Compound	Symmetry	System	Functional	Remark	Result
a-AsSbSe (atomic ratio As:Sb:Se = 23:19:58)	-	-	ML-HSE06	a learned potential made the glass	predicted gap without tail states 1.99 eV
amorphous Al$_{2}$O$_{3}$/crystalline Ta$_{3}$Zr interface	-	-	ML-r2SCAN	a learned potential made the glass	unrelaxed work of separation 3.46 J/m²
Cu(110) (Fm$\bar{3}$m)/HoTe(100) (Fm$\bar{3}$m) interface	-	-	ML-r2SCAN+rVV10	this method failed a lab check	work of separation 1.77 J/m²
MgY$_{2}$LiSe$_{6}$	P$\bar{3}$m1	neutral Se vacancy defect, Se-rich	ML-r2SCAN+rVV10	-	formation energy -0.07 eV
YScO$_{3}$/LaAl$_{0.5}$In$_{0.5}$O$_{3}$ heterojunction, pseudomorphic on PbHfO$_{3}$(001)	-	-	an ML model of a dielectric-dependent hybrid+SOC	this method failed a lab check	electron barrier from the first layer into the second -0.31 eV
Ba$_{2}$ZrS$_{4}$(001) (I4/mmm)/MgTe$_{2}$O$_{5}$(110) (Pbcn) interface	-	-	ML-r2SCAN+rVV10	this method failed a lab check	work of separation 0.68 J/m²
amorphous Hf41Te31Zr28 oxide	-	-	ML-r2SCAN+rVV10	a learned potential made the glass	formation energy -2.88 eV/atom
film of Cu(111) on TiSi$_{2}$(111) (C49 structure)	-	-	ML-r2SCAN+rVV10	this method failed a lab check	work of separation 2.76 J/m²
HgZnAlLiTe$_{4}$	P$\bar{1}$	Mg-for-Al substitution	ML-HSE06	further charges may be stable	transition level above valence band (+1/0) 0.12 eV
W$_{2}$Ti$_{4}$Y$_{3}$C$_{4}$N$_{4}$	Pm	-	ML-r2SCAN+rVV10	-	bulk modulus 231 GPa
single-layer MoSe$_{2}$/amorphous Hf$_{0.9}$Sc$_{0.1}$O$_{1.95}$ interface	-	-	ML-r2SCAN with hybrid band edges	a learned potential made the glass; this method failed a lab check	electron barrier 1.95 eV
Y$_{2}$GeO$_{2}$S$_{3}$	Pnma	(010) face, from the bulk band edges	ML-r2SCAN	-	ionization energy 6.53 eV
PdSi4	P4/nbm	-	ML-r2SCAN	-	plasma frequency 4.78 eV
polar orthorhombic hafnium oxide	Pca2$_{1}$	F-for-O substitution	ML-HSE06	further charges may be stable	transition level above valence band (+1/0) 5.57 eV
Fd-3m NdMg2(100) on Fm-3m YH2(110), fit 3	-	-	ML-r2SCAN+rVV10	this method failed a lab check	work of separation 1.41 J/m²
Tl(0001) on Li2O(110) (antifluorite structure)	-	-	ML-r2SCAN+rVV10	this method failed a lab check	work of separation 0.55 J/m²
amorphous Ge23Sb26Nb51	-	-	ML-r2SCAN+rVV10	a learned potential made the glass	formation energy -0.13 eV/atom
CdBaTe$_{2}$	P3m1	(10$\bar{1}$0) face, from the bulk band edges	ML-r2SCAN+rVV10	-	ionization energy 4.67 eV
Al$_{19}$Pt$_{8}$Ca$_{3}$	P6$_{3}$/mmc	(10$\bar{1}$1) face	ML-r2SCAN	-	surface energy 1.46 J/m²
a-Al$_{28}$Si$_{8.7}$Ta$_{1.1}$O$_{62.2}$	-	-	ML-r2SCAN	a learned potential made the glass	formation energy -3.06 eV/atom
InGaSb (31.25% In)/ZnCdSe (18.75% Zn) heterojunction, pseudomorphic on AlAs$_{0.1875}$Sb$_{0.8125}$(110)	-	-	ML-HSE06+SOC	this method failed a lab check	hole barrier from the first layer into the second 1.67 eV
Pd$_{2}$Al$_{2}$O$_{5}$	P4$_{2}$/m	O interstitial	ML-r2SCAN with HSE06 band edges	further charges may be stable	transition level above valence band (0/-1) 1.66 eV
Cr$_{7}$Rb$_{3}$O$_{12}$	C2/m	(201) face	ML-r2SCAN+rVV10	-	ionization energy 2.67 eV
a-AsSbTe (atomic ratio As:Sb:Te = 47:28:25)	-	-	ML-r2SCAN+rVV10	a learned potential made the glass	density 5.61 g/cm³
Ti$_{2}$TeSeSO	Amm2	-	ML-HSE06	-	formation energy -1.61 eV per atom
CsRb2NpO3S	Pnma	-	ML-r2SCAN+rVV10	-	shear modulus 16.0 GPa
Cs$_{4}$K$_{2}$Si$_{3}$Hg$_{3}$Te$_{12}$	P2/c	-	ML-r2SCAN+rVV10	-	mean linear thermal expansion at 300 K 24.2 ppm/K
MnTiF$_{6}$	R3	-	ML-r2SCAN	-	bulk modulus 13.0 GPa
GdSi$_{2}$ in contact with AlSb(001)	-	-	ML-r2SCAN with HSE06 band edges	this method failed a lab check; 4f levels left out	electron barrier 0.86 eV
amorphous BTaO4 on Si	-	-	ML-r2SCAN with hybrid band edges	a learned potential made the glass; this method failed a lab check	electron barrier 0.92 eV
Zn$_{4}$Li$_{3}$AsS$_{8}$	P$\bar{4}$	-	ML-r2SCAN	-	electronic permittivity by r2SCAN 5.34
amorphous SiO2/HfO2 with an oxide layer of 75% Ge and 25% Ga	-	-	ML-r2SCAN	a learned potential made the glass; this method failed a lab check; the HfO2 is largely crystalline	threshold shift -0.006 V